Calculated results with some random noise added

The Si_Al-V_O complex in sapphire (Al2O3) was studied in approximate HSE06 (remark: Si_Al–v_O can rearrange into a lower defect), where its binding energy (positive if they attract) (Si_Al(+1) + v_O(+2) → Si_Al–v_O(+3)) equals -0.88 eV.
A single Na atom replacing Cd and a single Ga atom replacing Cd on neighbouring sites in zinc-blende CdTe (space group F-43m) was studied in approximate HSE06, where its binding energy of the neutral pair equals 2.43 eV.
A nearest-neighbor pair of phosphorus on the silicon site and a P_Si substitution in hafnon (HfSiO4) was studied in approximate HSE06, where its binding energy of the -2 complex equals -0.58 eV.
Within approximate HSE06, the nearest-neighbour configuration of the Si-on-Ge substitution and P on the Ge sublattice in hexagonal GeO2 is found to have a complex binding energy with E_F at the host's own trapped hole's level of -0.16 eV.